{"compound": "monoclinic B2Te2S", "space_group": "Cc, monoclinic", "system": "at 300 kelvin", "method": "ML-r2SCAN+rVV10", "frequency ω at which the normalized cumulative κL reaches 90% [cm^-1]": 112}
{"compound": "trigonal AlSrSiH", "space_group": "P3m1, trigonal", "system": "at 300 kelvin", "method": "ML-r²SCAN", "frequency ω at which the normalized cumulative κL reaches 90% [cm^-1]": 173}
{"compound": "BaMg2P2", "space_group": "R-3m", "system": "at 300 K", "method": "ML-r²SCAN", "frequency ω at which the normalized cumulative κL reaches 90% [cm^-1]": 165}
{"compound": "Ca3Mg3Al5N9", "space_group": "P21212", "system": "at 300 K", "method": "ML-r²SCAN", "frequency ω at which the normalized cumulative κL reaches 90% [cm^-1]": 321}
{"compound": "orthorhombic Os2RbF6", "space_group": "Pnma, orthorhombic", "system": "at 300 kelvin", "method": "ML-r2SCAN+U", "frequency ω at which the normalized cumulative κL reaches 90% [cm^-1]": 129}
{"compound": "Ni3CrNb2O9", "space_group": "P-3m1", "system": "at 300 K", "method": "ML-r2SCAN+U", "frequency ω at which the normalized cumulative κL reaches 90% [cm^-1]": 192}
{"compound": "RbAgUSe3", "space_group": "Cmcm", "system": "at 300 K", "method": "ML-r2SCAN+rVV10", "frequency ω at which the normalized cumulative κL reaches 90% [cm^-1]": 90}
{"compound": "rhombohedral Ta3La3Ca12As4O34", "space_group": "R3c, rhombohedral", "system": "at 300 kelvin", "method": "ML-r²SCAN", "frequency ω at which the normalized cumulative κL reaches 90% [cm^-1]": 183}
{"compound": "CuZrS2", "space_group": "Pnma", "system": "at 300 K", "method": "ML-r²SCAN", "frequency ω at which the normalized cumulative κL reaches 90% [cm^-1]": 108}
{"compound": "monoclinic CaSr2GeO6", "space_group": "P21/c, monoclinic", "system": "at 300 kelvin", "method": "ML-r²SCAN", "frequency ω at which the normalized cumulative κL reaches 90% [cm^-1]": 167}
{"compound": "tetragonal CdZn3S4", "space_group": "I-42m, tetragonal", "system": "at 300 kelvin", "method": "ML-r²SCAN", "frequency ω at which the normalized cumulative κL reaches 90% [cm^-1]": 87}
{"compound": "tetragonal Ti2Sr3O7", "space_group": "I4/mmm, tetragonal", "system": "at 300 kelvin", "method": "ML-r2SCAN+U", "frequency ω at which the normalized cumulative κL reaches 90% [cm^-1]": 367}